Surrogate-model predictions

Within ML-r2SCAN+rVV10, ditantalum nitride (11-2-1) grown on LiGa(110) is found to have an interfacial work of separation of 2.4 J m⁻².

Within ML-r2SCAN+rVV10, the interface between palladium(111) and yttrium phosphate (100) (remark: this method failed a lab check: a work of adhesion's change between two substrates) is found to have an interfacial work of separation of 0.8 J m⁻².

Within ML-r2SCAN+rVV10, I-42d AgGaTe2(110) on Fm-3m RbI(100) is found to have an interfacial work of separation of 0.2 J m⁻².

Within ML-r2SCAN+rVV10, iridium triphosphide (100) grown on strontium hafnate (010) is found to have an interfacial work of separation of 1.1 J m⁻².

SrCaSn(100) grown on lithium hexafluorozirconate (10-10) was studied in ML-r2SCAN+rVV10, where its interfacial work of separation equals 0.5 J m⁻².

Within ML-r2SCAN+rVV10, P6/mmm NbAu2(10-10) on I4/mmm Pt2Si(100) is found to have an interfacial work of separation of 4 J m⁻².

Within ML-r2SCAN+rVV10, erbium(0001) grown on aluminum titanate (010) (remark: this method failed a lab check: work of separation) is found to have an interfacial work of separation of 2.3 J m⁻².

Ti3AlN(110) grown on indium phosphide (100) was studied in ML-r2SCAN+rVV10 (remark: this method failed a lab check: work of separation), where its interfacial work of separation equals 3.7 J m⁻².

Within ML-r2SCAN+rVV10, Pnma Pt2Ge3(201) on F-43m LiZnN(100) (remark: this method failed a lab check: work of separation) is found to have an interfacial work of separation of 2 J m⁻².

Sb(0001) on AlF3(11−20) (rhombohedral trifluoride structure) was studied in ML-r2SCAN+rVV10 (remark: this method failed a lab check: a work of adhesion's change between two substrates), where its interfacial work of separation equals 0.2 J m⁻².

TaIr3(111) grown on beryllium oxide (0001)A was studied in ML-r2SCAN+rVV10 (remark: this method failed a lab check: work of separation), where its interfacial work of separation equals 1.7 J m⁻².

trimolybdenum silicide (100) grown on iridium(110) was studied in ML-r2SCAN+rVV10, where its interfacial work of separation equals 5.9 J m⁻².

Ta3Al2C(100) grown on Zr5Te6(11-20) was studied in ML-r2SCAN+rVV10, where its interfacial work of separation equals 3.4 J m⁻².

lanthanum oxyfluoride (101) grown on SrMg2Sb2(0001) was studied in ML-r2SCAN+rVV10, where its interfacial work of separation equals 0.9 J m⁻².

Within ML-r2SCAN+rVV10, BaMoO3(100) grown on iron(100) is found to have an interfacial work of separation of 4 J m⁻².

the interface between platinum(111) and tin monoxide (001) was studied in ML-r2SCAN+rVV10 (remark: this method failed a lab check: a work of adhesion's change between two substrates), where its interfacial work of separation equals 2.3 J m⁻².